Approximate values: calculated results with some random noise added.

This section concerns Fe substituting for Al or In at the In0.5Al0.5As/InP(001) interface (1.43×10¹⁴ cm⁻²), whose E(solute at interface) − E(solute in bulk InP) in approximate DFT-HSE06 is -0.03 eV.
Approximate DFT-r2SCAN predicts the lowest energy found relative to the nearest-neighbour configuration for defects 4.92 Å apart in charge state -2 for Lu on Hf's site next to N on O's site in monoclinic HfO2 (P21/c) to be -0.3 eV.
Method: approximate DFT-HSE06; property: binding energy (positive means attraction) for neutral defects; structure: the C_{O}–Sr_{Hf} complex in o-HfO2 (#29); value: about 4.79 eV.
The approximate r²SCAN+rVV10 with HSE06 band edges number for the hole barrier from SrV2O6 into BaTiO3 of orthorhombic BaTiO3(010) covered by orthorhombic SrV2O6(001) is about -0.99 eV.
With exchange and correlation described by approximate DFT-r2SCAN, the binding energy (positive means attraction) for S_{O}⁶⁺ + Zr_{Hf}⁰ → (S_{O}–Zr_{Hf})⁶⁺ for the S_{O}–Zr_{Hf} complex in monoclinic HfO2 (#14) (remark: S_O–Zr_Hf(+6) has rearranged away from the named sites; S_O–Zr_Hf(+6) may not be converged; the host may rearrange around S_O(+6); S_O(+6) may not be converged) is about 0.0 eV.
